* NaNbO3/LaAlO3 heterostructure, coherently strained to (001)-oriented K0.5Ag0.5NbO3: an ML model of a dielectric-dependent hybrid + SOC (remark: this method failed a lab check) valence band offset ΔEv (positive if lower in the second layer) 0.01 eV
* β-Al1.5In0.5O3/β-AlGaO3 heterostructure, coherently strained to (010)-oriented β-AlIn0.5Ga0.5O3: an ML model of a dielectric-dependent hybrid + SOC (remark: this method failed a lab check) valence band offset ΔEv (positive if lower in the second layer) -0.26 eV
* YInO3/CaSnO3 heterostructure, coherently strained to (001)-oriented Ba0.5Ca0.5TiO3: an ML model of a dielectric-dependent hybrid + SOC (remark: this method failed a lab check) valence band offset ΔEv (positive if lower in the second layer) 1.06 eV
* β-Al0.5In0.25Ga1.25O3/β-W2O3 heterostructure, coherently strained to (010)-oriented β-Ga2O3: an ML model of a dielectric-dependent hybrid + SOC (remark: this method failed a lab check) valence band offset ΔEv (positive if lower in the second layer) -0.29 eV
* β-Al0.75Ga1.25O3/β-AlGaO3 heterostructure, coherently strained to (−201)-oriented β-Al0.75In0.25GaO3: an ML model of a dielectric-dependent hybrid + SOC (remark: this method failed a lab check) valence band offset ΔEv (positive if lower in the second layer) 0.07 eV
* β-Al0.75Ga1.25O3/β-AlIn0.5Ga0.5O3 heterostructure, coherently strained to (010)-oriented β-Al0.25Ga1.75O3: an ML model of a dielectric-dependent hybrid + SOC (remark: this method failed a lab check) valence band offset ΔEv (positive if lower in the second layer) 0.05 eV
* La0.5Bi0.5Ga0.5Sc0.5O3/PbHfO3 heterostructure, coherently strained to (001)-oriented CaZrO3: an ML model of a dielectric-dependent hybrid + SOC (remark: this method failed a lab check) valence band offset ΔEv (positive if lower in the second layer) -0.16 eV
* PbTiO3/Sr0.5Pb0.5TiO3 heterostructure, coherently strained to (001)-oriented Y0.5Bi0.5ScO3: an ML model of a dielectric-dependent hybrid + SOC (remark: this method failed a lab check) valence band offset ΔEv (positive if lower in the second layer) 0.08 eV
* Sr0.5Ca0.5TiO3/NaSbO3 heterostructure, coherently strained to (001)-oriented La0.5Y0.5AlO3: an ML model of a dielectric-dependent hybrid + SOC (remark: this method failed a lab check) valence band offset ΔEv (positive if lower in the second layer) 1.23 eV
* KNbO3/AgTaO3 on PbZr0.75Ti0.25O3(001): an ML model of a dielectric-dependent hybrid + SOC (remark: this method failed a lab check) valence band offset ΔEv (positive if lower in the second layer) -0.23 eV
* BaTiO3/PbHf0.25Ti0.75O3 heterostructure, coherently strained to (001)-oriented PbSnO3: an ML model of a dielectric-dependent hybrid + SOC (remark: this method failed a lab check) valence band offset ΔEv (positive if lower in the second layer) -0.62 eV
* PbSnO3/SrZrO3 heterostructure, coherently strained to (001)-oriented PbZr0.5Sn0.5O3: an ML model of a dielectric-dependent hybrid + SOC (remark: this method failed a lab check) valence band offset ΔEv (positive if lower in the second layer) 0.97 eV